La₂MgMnSe₅ (space group #36), manganese-site vacancy, in the growth that favours it most; ML-r2SCAN with HSE06 band edges (remark: further charges may be stable); defect formation energy with E_F halfway between the VBM and CBM: 0.57 eV
Sr7La3GaSnP10 (space group P-1), As on Sn's site, in the growth that favours it most; ML-r2SCAN+rVV10 with HSE06 band edges (remark: further charges may be stable); defect formation energy with E_F halfway between the VBM and CBM: 0.86 eV
CuS₃Sb (space group #148), copper-site magnesium, in the growth that favours it most; ML-r2SCAN+rVV10 with HSE06 band edges (remark: further charges may be stable); defect formation energy with E_F halfway between the VBM and CBM: 0.11 eV
Ba2Ge (space group Pnma), interstitial O, in the growth that favours it most; ML-r2SCAN with HSE06 band edges (remark: further charges may be stable); defect formation energy with E_F halfway between the VBM and CBM: 0.76 eV
Mg4Ta2O9 (space group P-3c1), interstitial Fe; an ML model of the study of a defect (r2SCAN, against HSE06's band edges) (remark: further charges may be stable); formation energy of the defect with the Fermi level at mid-gap, under growth conditions that favour it: 1.65 eV
Ag2ZnGeSe4 (space group I-4), interstitial H, in the growth that favours it most; ML-r2SCAN with HSE06 band edges (remark: further charges may be stable); defect formation energy with E_F halfway between the VBM and CBM: 1.33 eV
ceria (CeO₂) (space group #225), cerium-site silicon, in the growth that favours it most; ML-r2SCAN with HSE06 band edges (remark: further charges may be stable); defect formation energy with E_F halfway between the VBM and CBM: 3.04 eV
ScY3Te6 (space group Cm), Te on Sc's site, in the growth that favours it most; ML-r2SCAN+rVV10 with HSE06 band edges (remark: further charges may be stable); defect formation energy with E_F halfway between the VBM and CBM: 1.49 eV
LaS₂Tl (space group #166), sulfur-site nitrogen; an ML model of the study of a defect (r2SCAN+rVV10, against HSE06's band edges) (remark: further charges may be stable); formation energy of the defect with the Fermi level at mid-gap, under growth conditions that favour it: 2.09 eV
CaGa4S7 (space group Pmn21), F on S's site, in the growth that favours it most; ML-r2SCAN with HSE06 band edges (remark: further charges may be stable); defect formation energy with E_F halfway between the VBM and CBM: 0.87 eV
HfTe₁₀ (space group #36), hafnium-site vacancy, in the growth that favours it most; ML-r2SCAN with HSE06 band edges (remark: further charges may be stable); defect formation energy with E_F halfway between the VBM and CBM: 0.90 eV
BaZr4(AsO4)6 (space group R-3), Cr on Zr's site, in the growth that favours it most; ML-r2SCAN with HSE06 band edges (remark: further charges may be stable); defect formation energy with E_F halfway between the VBM and CBM: 0.94 eV
BaPb4S5 (space group Immm), N on S's site, in the growth that favours it most; ML-r2SCAN+rVV10 with HSE06 band edges (remark: further charges may be stable); defect formation energy with E_F halfway between the VBM and CBM: 2.65 eV
Mg3Ge2P4 (space group P21/c), O on P's site, in the growth that favours it most; ML-r2SCAN with HSE06 band edges (remark: further charges may be stable); defect formation energy with E_F halfway between the VBM and CBM: 1.99 eV
Al₂O₅Si (space group #2), interstitial hydrogen atom; an ML model of the study of a defect (r2SCAN, against HSE06's band edges) (remark: further charges may be stable); formation energy of the defect with the Fermi level at mid-gap, under growth conditions that favour it: 1.95 eV
Li₅Nb₆O₁₈ (space group #1), oxygen-site carbon, in the growth that favours it most; ML-r2SCAN with HSE06 band edges (remark: further charges may be stable); defect formation energy with E_F halfway between the VBM and CBM: 2.35 eV